Surrogate-model predictions for known or invented materials (not calculations):

- PtAs2S6 (R3): ML-r2SCAN+rVV10 Poisson ratio 0.260